Crystal, Method, Remark, Electron injection barrier [eV]
monolayer SnSe on graphite, ML-r2SCAN+rVV10 with HSE06 band edges, this method failed a lab check, 1.34
single-layer germanium selenide supported on titanium(10-11), ML-r2SCAN+rVV10 with HSE06 band edges, this method failed a lab check, 0.98
single-layer lead iodide supported on antimony(0001), ML-r2SCAN+rVV10 with HSE06 band edges, this method failed a lab check, 0.06
single-layer palladium disulfide supported on silver(100), ML-r2SCAN+rVV10 with HSE06 band edges, this method failed a lab check, 0.45